Estimates from a network trained on simulations for real and hypothetical materials (not first-principles results)

ML-r2SCAN gives Rh2HfSb [P63/mmc] a resistivity ρ at 300 K of 47 μΩ cm.
ML-HSE06 predicts that K4Y3US8 [R-3m] has an electronic contribution to the dielectric constant of 4.95.
an ML model of the study of a defect (r²SCAN, against HSE06's band edges, with one trapped carrier's self-interaction removed) gives a Sb-for-S substitution in CdZn4Se4S [Imm2] (remark: further charges may be stable) a ΔE_f of the defect at midgap under optimal growth conditions for its formation of 1.30 eV.
ML-r²SCAN+rVV10 predicts that a KRaTa2O6(210) slab [Fm-3m] has a surface energy σ of 1.56 J m⁻².